Estimated by a model fitted to DFT

Crystal, Functional, Remark, Work of separation [J/m²]
F-43m NbRuSb(110) on Pnma CaTiO3(100), ML-r2SCAN+rVV10, -, 1.6
film of tetragonal K2PdCl4(001) on tetragonal Zr3GeO8(001), ML-r2SCAN+rVV10, -, 0.3
film of rhombohedral Ca2PI(10-14) on monoclinic Li3TaO4(001), ML-r2SCAN+rVV10, -, 0.9
ScN(001) covered by Cd(0001), ML-r2SCAN+rVV10, this method failed its lab check, 0.7
film of cubic TiRe(100) on hexagonal YCu5(0001), ML-r2SCAN+rVV10, -, 4.1
film of hexagonal Y5Ge3(10-10) on cubic LaP(100), ML-r2SCAN+rVV10, this method failed a lab check: work of separation, 1.7
film of tetragonal WB(001) on cubic TbZn(100), ML-r2SCAN+rVV10, -, 3.7
film of tetragonal AgAlSe2(110) on tetragonal KN3(112), ML-r2SCAN+rVV10, -, 0.6
MoB(110) covered by K(110), ML-r2SCAN+rVV10, "this method has passed no lab check, and failed one on pairs that react", 1.2
film of hexagonal Ta3AlC2(0001) on cubic Rb2PbCl6(111), ML-r2SCAN+rVV10, this method failed a lab check: work of separation, 2.4
film of orthorhombic ScGe2(001) on cubic La(100), ML-r2SCAN+rVV10, -, 2.4
Im-3m Na(100) on P63/mmc Zr(10-10), ML-r2SCAN+rVV10, -, 1.1
film of cubic Pt(111) on monoclinic CuAl(001), ML-r2SCAN+rVV10, -, 4.2
Ce(111) on MgWO4(−111) (wolframite structure), ML-r2SCAN+rVV10, this method failed a lab check: a work of adhesion's change between two substrates, 2.4
film of hexagonal Nb5N6(10-10) on cubic PrHg(100), ML-r2SCAN+rVV10, -, 3.7
baddeleyite-structured ZrO2(001) covered by Sr(001), ML-r2SCAN+rVV10, this method failed a lab check: a work of adhesion's change between two substrates, 1.3
I4/mcm CoSn2(100) on Pm-3m ScPt(110), ML-r2SCAN+rVV10, -, 1.9
film of cubic Rh(110) on tetragonal SnO2(110), ML-r2SCAN+rVV10, this method failed a lab check: work of separation, 1.8
film of orthorhombic SrRuO3(100) on hexagonal TiB2(0001), ML-r2SCAN+rVV10, -, 4.2
Cmcm TaB(010) on P42/mnm ZnSb2O6(100), ML-r2SCAN+rVV10, this method failed a lab check: work of separation, 4.4
film of tetragonal Na2HgO2(001) on trigonal Li2ZrF6(10-10), ML-r2SCAN+rVV10, -, 0.6
BeO(10−10) covered by Y(0001), ML-r2SCAN+rVV10, this method failed a lab check: a work of adhesion's change between two substrates, 0.9
film of tetragonal Y2BiO2(001) on cubic MgIn2S4(100), ML-r2SCAN+rVV10, this method failed a lab check: work of separation, 2.8
film of hexagonal Pd2Si(0001) on tetragonal Zr3Te(101), ML-r2SCAN+rVV10, -, 3.1
film of cubic ThRh3(111) on rhombohedral LiCoO2(0001), ML-r2SCAN+rVV10, this method failed a lab check: work of separation, 1.7
film of tetragonal Fe2B(101) on cubic ZrRu(100), ML-r2SCAN+rVV10, -, 4.5
film of tetragonal NbGa3(001) on orthorhombic Ca3Ti2O7(100), ML-r2SCAN+rVV10, this method failed a lab check: work of separation, 1.7
film of cubic Cu(110) on orthorhombic RuSb2(110), ML-r2SCAN+rVV10, this method failed a lab check: work of separation, 2.3
film of hexagonal Cr2AlC(0001) on cubic Mo(111), ML-r2SCAN+rVV10, -, 4.6
film of cubic Mo3Al2C(100) on orthorhombic Cs2P3(001), ML-r2SCAN+rVV10, this method failed a lab check: work of separation, 0.6
film of tetragonal Mo3B2(110) on cubic Ti2C(110), ML-r2SCAN+rVV10, -, 6.3
film of tetragonal AlInAs2(001) [zincblende (100)] on cubic ZnCr2O4(100), ML-r2SCAN+rVV10, -, 1.7